Output of a DFT surrogate for possibly hypothetical materials (not first-principles results).

formula & space group & case & functional & result \\
\hline
monoclinic Nb$_2$S$_3$ & C2/m & (100) face & an ML model of the study of adsorption in HSE06+D4 (starting from r2SCAN's structures) & adsorption energy of S by HSE06+D4 -0.10 eV \\
Mn5Si3-type Ti$_5$Si$_3$ & - & (0001) face & ML-BEEF-vdW, on RPBE's structures & adsorption energy of O by BEEF-vdW -3.27 eV \\
tetragonal Ti$_2$Ga$_3$ & P4/m & (121) face & ML-DFT-r2SCAN & adsorption energy of H by r2SCAN -0.73 eV \\
orthorhombic Cu$_6$Ge$_3$Sb & Amm2 & (011) face & an ML model of the study of adsorption in HSE06+D4 (starting from r2SCAN's structures) & adsorption energy of N by HSE06+D4 1.22 eV \\
cubic Ta$_{32}$C$_{31}$ & Pm-3m & (100) face & ML-RPBE & adsorption energy of O by RPBE -0.63 eV \\
orthorhombic Sc$_2$Al$_7$GaPd$_6$ & Imm2 & (101) face & an ML model of the study of adsorption in HSE06 (starting from r2SCAN's structures) & adsorption energy of Cl by HSE06 -1.88 eV \\
hexagonal Zr$_5$Sn$_3$Y & P6$_3$/mcm & (10-10) face & ML-BEEF-vdW, on RPBE's structures & adsorption energy of OH by BEEF-vdW -2.26 eV \\
orthorhombic S$_3$GaN & Cmcm & (130) face & ML-RPBE & adsorption energy of H by RPBE 0.22 eV \\
NaRhSn & P4/nmm & (001) surface & ML-RPBE & adsorption energy of H by RPBE 0.28 eV \\
ZrNi6Ge6 & P6/mmm & (11-21) surface & ML-RPBE & adsorption energy of C by RPBE 2.52 eV \\
NiGa & Pnma & (010) surface & ML-RPBE & adsorption energy of H by RPBE -0.29 eV \\
tetragonal BaZnGe$_3$ & I4mm & (112) face & ML-RPBE & adsorption energy of N by RPBE 0.57 eV \\